Estimated by a model fitted to DFT

Calculations on a single Zn atom replacing B and H at an interstitial site on neighbouring sites in cubic BAs (space group F-43m) with estimated HSE06 yield a complex binding energy, Zn_B(-1) + H_i(-1) → Zn_B–H_i(-2) of -0.4 eV.

Calculations on the 1NN complex of Nb occupying one In site with La at a site normally held by Zn in InGaZnO4 (space group P2/m) (an ordered alloy) with surrogate HSE06 yield a defect-pair binding energy for La_Zn(+1) + Nb_In(+2) → La_Zn–Nb_In(+3) of -0.34 eV.

With ML-estimated HSE06, we obtain for the Si_Al-Y_La complex in rhombohedral LaAlO3 a neutral-state association energy of 0.02 eV.

Calculations on the nearest-neighbour pair of one S atom in place of a host N atom and a single Be atom replacing B in h-BN with ML-estimated HSE06 yield a fixed-charge binding energy for Be_B(-1) + S_N(+1) → Be_B–S_N(0) of 1.72 eV.

Calculations on a cobalt atom at an interstitial site beside arsenic at a zinc site in wurtzite ZnO (space group P63mc) with ML-predicted HSE06 yield a neutral binding energy of -0.02 eV.

Calculations on the Mo_Ga-Cl_i pair in zinc-blende GaAs with ML-HSE06 yield a binding energy with pair and constituents neutral of 1.01 eV.

With ML-HSE06, we obtain for Ag on In's site next to Al on In's site in zinc-blende InP a pair binding energy for a Fermi level at the valence band's top of 0.06 eV.

With estimated HSE06, we obtain for a germanium atom occupying a tin site next to substitutional sodium on the tin sublattice in rutile SnO2 (space group P42/mnm) a binding energy of the -3 complex of 0.2 eV.

Calculations on the Ni_i defect immediately neighbouring O at an interstitial site in diamond-cubic Ge (space group Fd-3m) with estimated HSE06 yield a binding energy (positive if they attract) (Ni_i(0) + O_i(0) → Ni_i–O_i(0)) of 0.37 eV.

Calculations on the nearest-neighbour configuration of the P-on-In substitution and substitutional Mg on the In site in bixbyite In2O3 with surrogate HSE06 yield a complex binding energy with E_F at the conduction band's bottom of 0.89 eV.

Calculations on substitutional Te on the O sublattice paired with an O atom at an interstitial site in sapphire (Al2O3) with surrogate HSE06 yield a binding energy evaluated at the conduction band's bottom of 0.73 eV.

With ML-estimated HSE06, we obtain for an extra H atom between lattice sites and a single Se atom replacing O on neighbouring sites in C-type Sc2O3 a binding energy of the pair in charge state +1 of 0.34 eV.